These calculated values have been blurred a little, so none is exact

approximate HSE06 run on wurtzite GaN (space group P63mc), interstitial F atom and Fe substituting for Ga on neighbouring sites (remark: Fe_Ga–F_i(+1) can rearrange into a lower defect; Fe_Ga–F_i can rearrange into a lower defect) finished: ε(+1/0) referenced to the valence band edge = 0.54 eV
approximate HSE06 run on Hf0.5Zr0.5O2 in hafnia's polar orthorhombic form, with Hf and Zr in alternate (001) planes, nearest-neighbour pair of the F_O substitutional defect and Y substituting for Hf finished: binding energy associated with F_O(+1) + Y_Hf(0) → F_O–Y_Hf(+1) = 0.79 eV
approximate HSE06 run on HfO2 (space group Pca21), vacancy on the Hf site paired with an extra, interstitial H atom (remark: the host may rearrange around v_Hf–H_i(0)) finished: (0/-1) level measured from the valence band maximum = 1.4 eV
approximate DFT (r2SCAN) run on 3C-silicon carbide (space group F-43m, no. 216), interstitial vanadium diffusion, q = 0, unpaired electrons: 5 (remark: In r2SCAN, at the highest saddle, a mostly filled level lies 0.13 eV above the host's conduction edge, so with that method's gap the defect may not hold this charge there; If the spin changes on the way, to 3 unpaired electrons, the barrier in r2SCAN could be as low as 2.88 eV; If the spin changes on the way, to 3 unpaired electrons, the barrier in HSE06 could be as low as 2.90 eV; If the spin changes on the way, to 1 unpaired electrons, the barrier in r2SCAN in the smaller cell could be as low as 3.09 eV) finished: energy barrier for three-dimensional migration = 3.23 eV
approximate HSE06 run on α-Al2O3, nearest-neighbour pair of Hf at a site normally held by Al and C on the Al sublattice (remark: C_Al–Hf_Al(0) has rearranged away from the named sites) finished: position of the +2/0 level above the VBM = 4.21 eV
approximate HSE06 run on diamond cubic Si, Au_Si-Ga_Si complex finished: 0/-1 level, VBM-referenced = 0.44 eV
approximate HSE06 run on rutile GeO2, nearest-neighbour configuration of the V_O defect and a single H interstitial (remark: the atom fills the vacancy) finished: thermodynamic +3/+1 level above the valence band = 1.28 eV
approximate HSE06 run on baddeleyite (ZrO2), Ca replacing a Zr atom next to an O vacancy finished: 0/-1 thermodynamic level (from VBM) = 4.05 eV
approximate HSE06 run on α-quartz SiO2, nearest-neighbour pair of the Mg-on-Si substitution and F at an interstitial site (remark: Mg_Si–F_i(-3) may not be converged; Mg_Si–F_i can rearrange into a lower defect; F_i can rearrange into a lower defect) finished: binding energy (positive if they attract) (Mg_Si(-2) + F_i(-1) → Mg_Si–F_i(-3)) = -1.47 eV